At the ML-r2SCAN level, the interface between Pd$_3$P and Si(110) shows a γ$_{int}$ of -0.07 J m⁻².

According to ML-r2SCAN+rVV10 with HSE06 band edges, substitutional arsenic on the sulfur site in tetragonal BaS$_3$ (barium trisulfide) (P$\bar{4}$2$_1$m) (remark: further charges may be stable) has a (0/1-) acceptor level above the valence band of 1.23 eV.

According to ML-r2SCAN, the interface between LaRu$_2$ and AlN(000$\bar{1}$) has a γ$_{int}$ of 1.28 J m⁻².

At the ML-r2SCAN level, tetragonal La$_8$O$_8$Te$_3$Se (P4/mmm) shows a high-frequency dielectric constant ε$_∞$ (r2SCAN) of 6.01.

According to ML-r2SCAN, orthorhombic Al$_3$BC$_3$ (Pnma) has a clamped-ion dielectric permittivity ε(∞) of 6.32.

According to ML-r2SCAN+rVV10 with HSE06 band edges, Fm$\bar{3}$m RbBr(100) on top of Fd$\bar{3}$m ZnAl$_2$O$_4$(100) has a VBM of RbBr relative to ZnAl$_2$O$_4$ of 0.62 eV.

At the ML-r2SCAN level, the hexagonal CaLu$_2$S$_4$(0001) surface (P$\bar{6}$m2) shows an ionization potential of 5.68 eV.

According to ML-HSE06, substitutional potassium on the strontium site in monoclinic SrSb$_2$O$_4$ (C2/m) (remark: further charges may be stable) has a (0/1-) acceptor level above the valence band of 0.44 eV.

At the ML-r2SCAN level, the (110) surface of AgZn4Ga3 (C2/m) shows a vacuum work function of 4.26 eV.

At the ML model of a dielectric-dependent hybrid + SOC level, the PbTiO$_3$/K$_x$Na$_{1-x}$NbO$_3$ (x = 0.5) interface, strained to KTaO$_3$ (001) (remark: this method failed a lab check) shows a VBM of PbTiO$_3$ relative to K$_{0.5}$Na$_{0.5}$NbO$_3$ of 0.98 eV.

At the ML-RPBE level, the rhombohedral PtCu(01$\bar{1}$2) surface (R$\bar{3}$m) shows an adsorption energy of atomic nitrogen at the GGA-RPBE level of 0.74 eV.

At the ML-r2SCAN+rVV10 level, glassy Sn$_7$Te$_{73}$Se$_{20}$ (remark: a learned potential made the glass) shows a Young's modulus (Y) of 19.3 GPa.